Estimates for ideal, clean interfaces

crystal; theory; remark; ideal work of separation [J/m2]
BeTe (100) [F4̄3m]/C (100) [Fd3̄m] junction; surrogate r²SCAN+rVV10; -; 2.76
Ti₂GaN (0001) [P6₃/mmc]/YH₂ (111) [Fm3̄m] junction; surrogate r²SCAN+rVV10; -; 2.38
Au (100) [Fm3̄m]/Co₂MnSi (111) [Fm3̄m] junction; surrogate r²SCAN+rVV10; -; 3.18
Cr₂AlC (101̄0) [P6₃/mmc]/PtCoO₂ (011̄2) [R3̄m] junction; surrogate r²SCAN+rVV10; -; 2.58
Ca (111)/Mo-terminated SrMoO₃ (001) (cubic perovskite type) stack; surrogate r²SCAN+rVV10; this method has passed no lab check, and failed one on pairs that react; 2.15
YCu₅ (101̄0) [P6/mmm]/La (111) [Fm3̄m] junction; surrogate r²SCAN+rVV10; -; 2.5
ZnSe (110) [F4̄3m]/XeF₄ (102̄) [P2₁/c] junction; surrogate r²SCAN+rVV10; -; 0.65
Cmcm TiSi2(021) on R-3m Bi3Se4(0001); surrogate r²SCAN+rVV10; -; 1.16
LaPt₂ (110) [Fd3̄m]/RhTe (101̄0) [P6₃/mmc] junction; surrogate r²SCAN+rVV10; -; 2.01
Pm-3m PrCd(111) on Fm-3m LaSb(100); surrogate r²SCAN+rVV10; -; 1.28
Rh (001)/LiCl (110) (rock salt type) stack; surrogate r²SCAN+rVV10; this method failed a lab check: a work of adhesion's change between two substrates; 0.77
Zn (0001) [P6₃/mmc]/AcH₂ (110) [Fm3̄m] junction; surrogate r²SCAN+rVV10; -; 1.27